Surrogate-model predictions

Crystal; Space group; Case; Functional; Remark; Result
zinc-blende GaP; -; complex of cadmium in place of one gallium atom and molybdenum replacing a gallium atom; ML-predicted HSE06; shallow levels aren't counted; E(-1/-2) − E_VBM 2.12 eV
4H-SiC; -; Se in place of one Si atom paired with a C vacancy; ML-estimated HSE06; shallow levels aren't counted; location of ε(+2/+1) above the valence band edge 1.2 eV
monoclinic HfO2; -; nearest-neighbor pair of P at an O site and Lu in place of one Hf atom; ML-estimated HSE06; shallow levels aren't counted; transition level above valence band (+2/+1) 2.64 eV
wurtzite AlN; -; nearest-neighbour pair of a single N vacancy and the N vacancy; ML-predicted HSE06; shallow levels aren't counted; transition level for -1/-2 relative to the VBM 5.06 eV
monoclinic ZrO2; -; nearest-neighbor pair of a vacant Zr site and Ca in place of one Zr atom; ML-estimated HSE06; shallow levels aren't counted; transition level above valence band (-4/-6) 2.67 eV
α-Al2O3; -; Li at a site normally held by Al paired with Ga at a site normally held by Al at nearest-neighbour distance; ML-estimated HSE06; shallow levels aren't counted; +2/+1 thermodynamic level (from VBM) 0.16 eV
rhombohedral perovskite LaAlO3; -; complex of a single H interstitial and a single Cl atom replacing O at nearest-neighbour separation; ML-HSE06; shallow levels aren't counted; transition level above valence band (+2/0) 4.15 eV
alpha-quartz SiO2; -; single Si vacancy paired with substitutional Sb on the Si site at nearest-neighbour distance; ML-predicted HSE06; shallow levels aren't counted; -1/-3 thermodynamic level (from VBM) 5.21 eV
wurtzite GaN; -; nearest-neighbour pair of O substituting for N and an extra Cl atom between lattice sites; estimated HSE06; shallow levels aren't counted; +1/0 ionization level above the VBM 1.68 eV
bixbyite In2O3; -; Ba-on-In substitution adjacent to F at a site normally held by O; ML-estimated HSE06; shallow levels aren't counted; (+1/0) level measured from the valence band maximum 0.49 eV
rutile TiO2; -; Cu on Ti's site next to interstitial Na; ML-predicted HSE06; shallow levels aren't counted; -1/-2 level relative to the VBM 1.74 eV
HfZrO4; Pc; nearest-neighbor pair of a La_Zr substitution and Ga in place of one Hf atom, an ordered alloy; ML-predicted HSE06; shallow levels aren't counted; ε(0/-2) above the valence band maximum 1.32 eV
silicon; -; S_Si substitution next to an extra, interstitial Ni atom; ML-predicted HSE06; shallow levels aren't counted; +2/+1 ionization level above the VBM 0.39 eV